{"compound": "HfCrO4", "space_group": "C2/m, monoclinic", "method": "ML-r²SCAN+U, with HSE06's ε∞", "ε_s": 23.1}